{"compound": "orthorhombic BeSiN₂ (010)/cubic Ca₂Ta₂O₇ (110) junction", "method": "ML-r2SCAN+rVV10 with HSE06 band edges", "ΔEv (BeSiN₂ relative to Ca₂Ta₂O₇) [eV]": -0.58}
{"compound": "orthorhombic SrHfO₃ (010)/rhombohedral RbYS₂ (101̄4) junction", "method": "ML-r2SCAN+rVV10 with HSE06 band edges", "ΔEv (SrHfO₃ relative to RbYS₂) [eV]": -1.92}
{"compound": "triclinic Te₃SeO₈ (001)/hexagonal GaS (0001) junction", "method": "ML-r2SCAN+rVV10 with HSE06 band edges", "ΔEv (Te₃SeO₈ relative to GaS) [eV]": -0.75}
{"compound": "orthorhombic GeAsSe (001)/rhombohedral Bi₂Se₃ (0001) junction", "method": "ML-r2SCAN+rVV10 with HSE06 band edges", "ΔEv (GeAsSe relative to Bi₂Se₃) [eV]": -0.27}
{"compound": "rhombohedral Bi₂GeTe₄ (0001)/hexagonal Al₅C₃N (0001) junction", "method": "ML-r2SCAN+rVV10 with HSE06 band edges", "ΔEv (Bi₂GeTe₄ relative to Al₅C₃N) [eV]": -0.12}
{"compound": "F-43m CdTe(110) on Pmc21 AlInN2(100) [wurtzite (11-20)], fit 2", "method": "ML-r2SCAN+rVV10 with HSE06 band edges", "ΔEv (CdTe relative to AlInN₂) [eV]": 0.91}
{"compound": "hexagonal CuAlO₂ (112̄0)/hexagonal BeO (101̄0) junction", "method": "ML-r2SCAN+rVV10 with HSE06 band edges", "ΔEv (CuAlO₂ relative to BeO) [eV]": 2.79}
{"compound": "tetragonal Ca₄Bi₂O (001)/cubic AlSb (111)B junction", "method": "ML-r2SCAN+rVV10 with HSE06 band edges", "ΔEv (Ca₄Bi₂O relative to AlSb) [eV]": 0.31}
{"compound": "cubic Si (100)/tetragonal ZnGa₂Se₄ (100) junction", "method": "ML-r2SCAN+rVV10 with HSE06 band edges", "ΔEv (Si relative to ZnGa₂Se₄) [eV]": 0.82}
{"compound": "hexagonal LiO (112̄0)/cubic PbSe (110) junction", "method": "ML-r2SCAN+rVV10 with HSE06 band edges", "ΔEv (LiO relative to PbSe) [eV]": -2.14}
{"compound": "cubic NaCl (110)/cubic YNiBi (110) junction", "method": "ML-r2SCAN+rVV10 with HSE06 band edges", "ΔEv (NaCl relative to YNiBi) [eV]": -5.57}
{"compound": "R-3m CaCN2(01-12) on P-3m1 HfS2(0001)", "method": "ML-r2SCAN+rVV10 with HSE06 band edges", "ΔEv (CaCN₂ relative to HfS₂) [eV]": 1.06}
{"compound": "Fm-3m K2Te(110) on R-3c AlF3(10-14)", "method": "ML-r2SCAN+rVV10 with HSE06 band edges", "ΔEv (K₂Te relative to AlF₃) [eV]": 6.29}
{"compound": "Fd-3m MgAl2O4(100) on Cmcm AgCuS(010)", "method": "ML-r2SCAN+rVV10 with HSE06 band edges", "ΔEv (MgAl₂O₄ relative to AgCuS) [eV]": -3.77}
{"compound": "cubic SrTiO₃ (100)/monoclinic As₂Se₃ (010) junction", "method": "ML-r2SCAN+rVV10 with HSE06 band edges", "ΔEv (SrTiO₃ relative to As₂Se₃) [eV]": -0.93}
{"compound": "cubic Cs₂TeBr₆ (111)/orthorhombic AlGaN₂ (100) [wurtzite (11-20)] junction", "method": "ML-r2SCAN+rVV10 with HSE06 band edges", "ΔEv (Cs₂TeBr₆ relative to AlGaN₂) [eV]": -0.60}